- barium bromide phosphate (Ba₅(PO₄)₃Br) [P2₁/c]: ML-DFT-r2SCAN vibrational free energy (298 K) 32 meV/atom
- RbTlAgCl₃ (rubidium thallium silver chloride) [P2₁/m]: ML-r²SCAN+rVV10 vibrational free energy (298 K) -74 meV/atom
- double perovskite La₂CoTiO₆: ML-r²SCAN+U vibrational free energy (298 K) 27 meV/atom
- Mn₇Ge₄ (manganese germanide) [Cm]: ML-DFT-r2SCAN vibrational free energy (298 K) -20 meV/atom
- Ca1 O6 Pt1 Se1 [P312]: ML-DFT-r2SCAN vibrational free energy (298 K) 54 meV/atom
- P2 Se6 Zr1 [R3]: ML-r²SCAN+rVV10 vibrational free energy (298 K) -23 meV/atom
- Cd2 S1 Se3 Sn1 Zn1 [P1]: ML-DFT-r2SCAN vibrational free energy (298 K) -48 meV/atom
- intermetallic NbIn₃ [Pmmn]: ML-DFT-r2SCAN vibrational free energy (298 K) -41 meV/atom
- Ag14 Cd7 Fe2 S17 Sn7 Te15 [P4mm]: ML-r²SCAN+rVV10 vibrational free energy (298 K) -50 meV/atom
- GdIn₃O₆ (gadolinium indium oxide) [Pcca]: ML-DFT-r2SCAN vibrational free energy (298 K) 27 meV/atom
- Li2 S1 Se3 Sn1 Zn1 [Cm]: ML-DFT-r2SCAN vibrational free energy (298 K) -17 meV/atom
- La4 Lu3 Mg4 O28 Sc9 [P4₂/m]: ML-DFT-r2SCAN vibrational free energy (298 K) 38 meV/atom
- Zn₂MnInO₅ (zinc manganese indium oxide) [P2₁]: ML-r²SCAN+U vibrational free energy (298 K) 32 meV/atom
- YBiIn₂Te₄ (yttrium bismuth indium telluride) [P2/m]: ML-r²SCAN+rVV10 vibrational free energy (298 K) -81 meV/atom
- As1 O3 Sc1 [P6₃cm]: ML-DFT-r2SCAN vibrational free energy (298 K) 39 meV/atom
- O8 Te1 W1 Zr1 [P1]: ML-DFT-r2SCAN vibrational free energy (298 K) 48 meV/atom
- lithium lanthanum orthosilicate (LiLaSiO₄) [Pbam]: ML-DFT-r2SCAN vibrational free energy (298 K) 54 meV/atom
- YBiSe₂ (yttrium bismuth selenide) [P-3m1]: ML-DFT-r2SCAN vibrational free energy (298 K) -58 meV/atom
- Li₆Sc₂Pt₃F₂₄ (lithium scandium platinum fluoride) [I-42m]: ML-DFT-r2SCAN vibrational free energy (298 K) 30 meV/atom
- O13 Si2 Sn2 Sr5 [P1]: ML-DFT-r2SCAN vibrational free energy (298 K) 34 meV/atom
- Cs3Er2Br9 [I-4]: ML-r²SCAN+rVV10 vibrational free energy (298 K) -80 meV/atom
- LaMoAs2W2O12 [P-1]: ML-DFT-r2SCAN vibrational free energy (298 K) 38 meV/atom
- V₅W₃O₂₀ (vanadium tungsten oxide) [P1]: ML-r²SCAN+U vibrational free energy (298 K) 50 meV/atom
- RbCoO₂ (rubidium cobalt oxide) [C2/c]: ML-r²SCAN+U vibrational free energy (298 K) 7 meV/atom
- Ba1 Cl1 Cu1 F1 [P-43m]: ML-DFT-r2SCAN vibrational free energy (298 K) -41 meV/atom
- FeCu2AgAu2Se8 [P21/c]: ML-DFT-r2SCAN vibrational free energy (298 K) -44 meV/atom
- Cu1 Ge1 S2 [P3m1]: ML-r²SCAN+rVV10 vibrational free energy (298 K) -16 meV/atom
- Ca₅Pb₄WO₁₄ (calcium lead tungsten oxide) [Pbam]: ML-DFT-r2SCAN vibrational free energy (298 K) 15 meV/atom
- Al1 B2 Bi1 Ca1 O7 [Pm]: ML-DFT-r2SCAN vibrational free energy (298 K) 72 meV/atom
- AuV2Te4 [Imm2]: ML-DFT-r2SCAN vibrational free energy (298 K) -45 meV/atom
- Ca2CoB6O12 [R-3]: ML-r²SCAN+U vibrational free energy (298 K) 93 meV/atom
- AgAuSe₄ (silver gold selenide) [P2₁/m]: ML-r²SCAN+rVV10 vibrational free energy (298 K) -48 meV/atom